formula	space group	case	theory	result
SrCaC2O6	R-3	-	ML-HSE06	linear birefringence 0.147
Rh2MgSi2	P4/mbm	-	ML-r²SCAN	density of states at the Fermi energy 0.221 per eV per atom
Al2V2Ba	I4/mmm	-	ML-r²SCAN	Fermi-surface rms average of v_F 2.82 ×10⁵ m/s
Pd3MgSr2	Cmmm	-	ML-r²SCAN	imaginary relative permittivity (2nk) at 633 nm 9.5
Pt2GeO6	C2/m	-	ML-r2SCAN+rVV10	ΔE(VB1–VB2) 0.333 eV
ZnCdRa2O2Se2	P3m1	-	ML-r²SCAN	energy separation to the next conduction band 1.26 eV
PtIrFeSc	F-43m	-	ML-r²SCAN	position of the reflectivity dip 500 nm
PbCs2I2Br4	I4/mmm	for T = 300 K	ML-r2SCAN+rVV10	phonon thermal conductivity for a grain size of 100 nm 0.349 W/m-K
Y2Mn3Sb3O14	C2/m	-	ML-r2SCAN shifted to the HSE06 gap	Δn(λ → ∞) 0.056
Ca3GaSe4Br	Pnma	at 300 K	ML-r2SCAN+rVV10	phonon frequency at which cumulative κ_lat reaches 50% of the total 34.8 1/cm
Sc4SiNi2Te7	I4mm	-	ML-r2SCAN+rVV10	interband imaginary permittivity ε″ at 1 eV 11.8
GaAgHo2Se5	Cmc21	-	ML-r2SCAN + SOC	conduction-band spin splitting Δ_c 0.0 meV
C18H8F2Te2	P-1	-	ML-r2SCAN+rVV10 shifted to the HSE06 gap	birefringence at 589 nm 1.03
silver indium oxide(100) surface	Pna21	-	ML-r²SCAN	position of filled surface states above the valence band edge 0.206 eV
Ga3Ba3N5	C2/c	-	ML-r²SCAN	electron polaron coupling constant α 1.37
gadolinium oxyselenide	P-3m1	for T = 300 K	ML-r²SCAN	median mean free path of heat carriers 47 nm
lead diselenide	Fdd2	-	ML-r2SCAN+rVV10 and r2SCAN	effective longitudinal optical phonon frequency 14.1 meV
Th3GeO4	R-3m	-	ML-r2SCAN shifted to the HSE06 gap + SOC	birefringence at 589 nm 0.64
Cu6InCd2Sr2	Cc	-	ML-r²SCAN	interband imaginary permittivity ε″ at 2 eV 12.0
GaHf2C	P63/mmc	-	ML-r²SCAN	11 component of the elastic stiffness tensor in Voigt notation 314 GPa
Sr2SnIrO6	P21/c	-	ML-r2SCAN shifted to the HSE06 gap	estimated onset energy in excess of the band gap E_g 0.096 eV
SnInCa4	C2/c	-	ML-r²SCAN	ρ_calc 3.21 g/cm^3
Hf2Ni2Ag	P4/mbm	-	ML-r²SCAN	ρ_0λ along the best axis 10.1 ×10⁻¹⁶ Ω m²
Ge2AsSe3	P31m	-	ML-r2SCAN+rVV10	cohesion energy calculated with SO coupling 3.26 eV/atom